Estimates, from a fitted model

For each compound: ML-estimated formation enthalpy per atom [eV per atom]; ML-estimated volume per atom [Å³ per atom]; ML-estimated Debye temperature Θ_D [K]; ML-estimated Young's modulus E [GPa]
Cs2NaNdBr6 (Fm-3m) is -2.17 37.2 142 21.8
PrRhS3 is -1.45 19.01 336 120
RbAlH4 is -0.29 17.65 235 15.4
Ta9Cu is 0.00 17.63 265 203
K5Co2Cl3O16 is -1.02 15.12 286 33.2
Tl4CdCl6 (R-3c) is -1.13 28.9 131 23.9
Sn12H2O25 is -1.87 11.46 498 230
Y2Te3 is -1.61 33.5 207 55
Ni(GaH4)2 is 0.04 10.97 283 26.3
Ta2Ge is -0.38 16.66 345 274
Y2Se3 is -2.14 27.8 246 66
ZnPd3 is -0.36 14.46 285 140
SCl4 is -0.30 28.2 151 10.9
NaBi3I9Br is -0.57 40.7 107 17.3
Cs3Ag(MoO4)2 is -1.96 20.4 184 28.7
Ir0.54Mn0.46O2 is -1.28 10.06 501 269
Ag2Pb is 0.05 20.7 152 53
SnGe3P2.65 is -0.07 21.3 303 79
La14Si19 is -0.77 23.7 341 109
ReBrO4 (I41/a) is -1.11 17.88 166 23.5
CsYZn0.8Be0.2Te3 is -1.26 35.2 157 33.0
LiCaO2 is -2.48 11.30 587 128
ScCr2Sn is -0.29 17.12 358 131
Li3Hg2 is -0.36 18.06 181 34.6